Neural-network predictions for real and hypothetical materials.

- C5H6O4Cr3 [C2/c]: ML-r²SCAN+rVV10 shifted to the HSE06 gap Abbe number 10.1
- Sr2(CN2)Cl2 [C2/m]: ML-r²SCAN+rVV10 shifted to the HSE06 gap Abbe number 38.8
- monoclinic sodium silver bromide NaAg2Br3 [#9]: ML-r²SCAN+rVV10 shifted to the HSE06 gap Abbe number 20.0
- rhombohedral Ac2SeF4 [#166]: ML-r²SCAN shifted to the HSE06 gap Abbe number 29.6